Estimated by a model fitted to DFT

The zirconium–barium complex (Zr_Si–Ba_Si) in alpha-quartz silica was studied in surrogate hybrid DFT (HSE06), where its binding energy for Ba_Si^0 + Zr_Si^0 -> (Ba_Si–Zr_Si)^0 (isolated defects minus complex) equals 1.15 eV.

Within surrogate hybrid DFT (HSE06), the cobalt–selenium complex (Co_i–Se_P) in zinc-blende indium phosphide is found to have a binding energy for neutral pair from neutral constituents (isolated defects minus complex) of -0.36 eV.

Within ML-estimated hybrid DFT (HSE06), the nitrogen–calcium complex (N_As–Ca_Ga) in zinc-blende gallium arsenide is found to have a binding energy for p-type limit, E_F = E_v (isolated defects minus complex) of 0.89 eV.

Vac_F-mediated Te_F diffusion in fluorite-type calcium fluoride (charge state -2) was studied in ML-estimated hybrid DFT (HSE06), where its migration barrier equals 3.3 eV.

Within surrogate hybrid DFT (HSE06), the tin–cobalt complex (Sn_Ge–Co_Ge) in diamond-cubic germanium (remark: shallow levels aren't counted) is found to have an acceptor ionization energy (0/-1) of 0.5 eV.

Within ML-estimated hybrid DFT (HSE06), diffusion of interstitial carbon in α-quartz germania (charge state +2) is found to have a migration barrier of 1.36 eV.

Within surrogate hybrid DFT (HSE06), the vacancy–zinc complex (Vac_O–Zn_Hf) in ordered Hf0.5Zr0.5O2 (#7) (an ordered alloy) is found to have a binding energy for Zn_Hf^-2 + Vac_O^+2 -> (Zn_Hf–Vac_O)^0 (isolated defects minus complex) of 1.75 eV.

Within estimated hybrid DFT (HSE06), diffusion of interstitial nickel in bulk 2H-molybdenum disulphide (charge state +2) is found to have a migration barrier of 1.09 eV.

Diffusion of interstitial germanium in zinc-blende boron arsenide (charge state 0) was studied in ML-DFT (r2SCAN), where its migration barrier equals 1.36 eV.

Within estimated hybrid DFT (HSE06), the nitrogen–nitrogen complex (N_i–N_i) in cubic yttria (#206) is found to have a binding energy for N_i^0 + N_i^0 -> (N_i–N_i)^0 (isolated defects minus complex) of 1.79 eV.

The tungsten–phosphorus complex (W_Zr–P_O) in m-zirconium dioxide was studied in ML-estimated hybrid DFT (HSE06), where its binding energy for P_O^-1 + W_Zr^0 -> (P_O–W_Zr)^-1 (isolated defects minus complex) equals 0.65 eV.

The tin–nitrogen complex (Sn_Ga–N_O) in monoclinic gallium(III) oxide was studied in surrogate hybrid DFT (HSE06), where its binding energy for neutral pair from neutral constituents (isolated defects minus complex) equals 2.48 eV.